Estimated by a model fitted to DFT

According to ML-estimated HSE06, the first-neighbour pair formed by Te substituting for O and a single F atom replacing O in InGaZnO4 in P2/m (an ordered alloy) (remark: shallow levels aren't counted) has a (+5/+3) level measured from the valence band maximum of 0.07 eV.

According to ML-estimated HSE06, an As atom occupying an O site paired with W on the Sr site in tetragonal SrTiO3 (remark: shallow levels aren't counted) has a E(+2/+1) − E_VBM of 2.3 eV.

According to ML-predicted HSE06, a single Y atom replacing Ga in the first coordination shell of Cd substituting for Ga in beta-Ga2O3 in C2/m (remark: shallow levels aren't counted) has a +1/0 level, VBM-referenced of 0.59 eV.

According to estimated HSE06, an empty Ge lattice site in the first coordination shell of substitutional Si on the Ge site in zinc-blende SiGe (an ordered alloy) (remark: shallow levels aren't counted) has a ε(+1/0) above the valence band maximum of 0.03 eV.

At the estimated HSE06 level, the La-on-Al substitution in the first coordination shell of Fe substituting for Al in α-Al2O3 (remark: shallow levels aren't counted) shows a transition level above valence band (0/-1) of 4.3 eV.

At the ML-predicted HSE06 level, the Mn interstitial next to one Be atom in an interstitial position in periclase (MgO) (remark: shallow levels aren't counted) shows a transition level for +1/0 relative to the VBM of 5.53 eV.

At the ML-predicted HSE06 level, the Al_B substitutional defect directly beside a single Ga atom replacing B in h-BN in P63/mmc (remark: shallow levels aren't counted) shows a ε(0/-2) − E_V of 4.75 eV.

According to ML-HSE06, As on O's site next to P on O's site in wurtzite BeO (remark: shallow levels aren't counted) has a ε(+4/+3) referenced to the valence band edge of 0.44 eV.

At the ML-predicted HSE06 level, a complex of titanium substituting for zirconium and titanium at a zirconium site in monoclinic ZrO2 (remark: shallow levels aren't counted) shows an energy of the -1/-2 transition above the valence band top of 3.96 eV.

According to estimated HSE06, the nearest-neighbour pair of a single Mg atom replacing Hf and Re at a site normally held by Hf in monoclinic HfO2 in P21/c (remark: shallow levels aren't counted) has a ε(-1/-2) − E_V of 4.2 eV.

According to estimated HSE06, a La_C substitution beside Al at a Si site in 4H-SiC in P63mc (remark: shallow levels aren't counted) has a transition level above valence band (0/-1) of 2.13 eV.

According to surrogate HSE06, Sc on Hf's site next to Y on Zr's site in Hf0.5Zr0.5O2 in hafnia's polar orthorhombic form, with Hf and Zr in alternate (001) planes (remark: shallow levels aren't counted) has an energy of the +1/0 transition above the valence band top of 0.55 eV.

According to ML-estimated HSE06, C on N's site next to Se on N's site in wurtzite GaN in P63mc (remark: shallow levels aren't counted) has a transition level above valence band (+1/0) of 0.56 eV.

According to ML-predicted HSE06, Sc replacing a Ge atom next to a Cr interstitial in tetragonal GeO2 (remark: shallow levels aren't counted) has a +2/+1 level relative to the VBM of 1.75 eV.

At the estimated HSE06 level, one As atom in place of a host N atom adjacent to Be on the Al sublattice in 2H-AlN (remark: shallow levels aren't counted) shows a ε(0/-1) referenced to the valence band edge of 2.29 eV.

At the estimated HSE06 level, the W_Al substitutional defect and a single C atom replacing As on neighbouring sites in cubic AlAs (remark: shallow levels aren't counted) shows a location of ε(+1/0) above the valence band edge of 0.97 eV.

According to ML-predicted HSE06, a nearest-neighbor pair of Sn on the Si site and a Si_O substitution in hafnon (HfSiO4) (remark: shallow levels aren't counted) has a transition level above valence band (0/-2) of 4.15 eV.

At the ML-predicted HSE06 level, the Cl_O-H_i pair in sinoite (Si2N2O) (remark: shallow levels aren't counted) shows a transition level for +2/0 relative to the VBM of 2.65 eV.

According to surrogate HSE06, the Cr_i-F_i pair in rhombohedral LaAlO3 in R-3c (remark: shallow levels aren't counted) has a transition level above valence band (0/-1) of 4.24 eV.

At the ML-predicted HSE06 level, Ba replacing a W atom paired with a S atom occupying a Se site in bulk 2H-WSe2 (remark: shallow levels aren't counted) shows a ε(+1/0) referenced to the valence band edge of 0.1 eV.

According to surrogate HSE06, Fe on Sc's site next to a vacancy of Sc in bixbyite Sc2O3 (remark: shallow levels aren't counted) has a +1/0 thermodynamic level (from VBM) of 1.09 eV.

At the ML-predicted HSE06 level, Sr substituting for Si adjacent to the Ge-on-Si substitution in beta-Si3N4 (remark: shallow levels aren't counted) shows a transition level above valence band (+1/0) of 0.6 eV.

At the ML-estimated HSE06 level, C on the Ca sublattice next to Na at a site normally held by Ca in CaF2 in Fm-3m (remark: shallow levels aren't counted) shows a +2/+1 level relative to the VBM of 1.02 eV.

At the ML-predicted HSE06 level, a complex of one I atom in place of a host Te atom and substitutional Si on the Cd site at nearest-neighbour separation in zinc-blende CdTe (remark: shallow levels aren't counted) shows a ε(+3/+1) above the valence band maximum of 0.69 eV.

According to estimated HSE06, the Be interstitial as a nearest neighbour of an interstitial F atom in silicon (remark: shallow levels aren't counted) has a E(+1/-1) − E_VBM of 1.04 eV.

According to ML-estimated HSE06, a Fe atom occupying an In site paired with Fe on the In site in bixbyite In2O3 (remark: shallow levels aren't counted) has a transition level above valence band (0/-1) of 2.52 eV.

According to ML-predicted HSE06, the first-neighbour pair formed by the P-on-Si substitution and an interstitial Cu atom in alpha-quartz SiO2 in P3221 (remark: shallow levels aren't counted) has a transition level above valence band (0/-2) of 7.15 eV.

According to ML-HSE06, interstitial Na next to interstitial vanadium (V, which isn't a vacancy) in diamond-cubic Ge in Fd-3m (remark: shallow levels aren't counted) has a donor level (0/+) above Ev of 0.61 eV.

At the estimated HSE06 level, a nearest-neighbor pair of a H_i interstitial and substitutional yttrium on the molybdenum sublattice in 2H-MoS2 (remark: shallow levels aren't counted) shows a thermodynamic 0/-1 level above the valence band of 0.25 eV.

According to surrogate HSE06, a complex of Mo in place of one Ce atom and the Ce vacancy in fluorite CeO2 (remark: shallow levels aren't counted) has an energy of the +2/+1 transition above the valence band top of 0.96 eV.

At the surrogate HSE06 level, the Ga_Y-Ni_i pair in C-type Y2O3 (remark: shallow levels aren't counted) shows a ε(0/-2) above the valence band maximum of 4.93 eV.

At the ML-estimated HSE06 level, N replacing a C atom beside Ga at a C site in cubic diamond (C) (remark: shallow levels aren't counted) shows a ε(-1/-2) referenced to the valence band edge of 5.23 eV.